Surrogate-model predictions

At the ML-estimated HSE06 hybrid DFT level, interstitial Be next to interstitial F in monoclinic HfO2 (space group P21/c) shows a binding energy of the complex (E_F at the CBM, > 0 is attractive) of 0 eV.